Rough figures, taken from calculations and perturbed at random

At the approximate HSE06 level, a single C atom replacing O next to a vacant O site in corundum (Al2O3) (remark: the host may rearrange around C_O–v_O(+8); C_O–v_O(+8) may not be converged; C_O(+6) may not be converged) shows a binding energy of the complex formed via C_O(+6) + v_O(+2) → C_O–v_O(+8) of -3.32 eV.

At the approximate HSE06 level, C on O's site next to Ti on Hf's site in monoclinic HfO2 shows a binding energy for all-neutral constituents of 1.3 eV.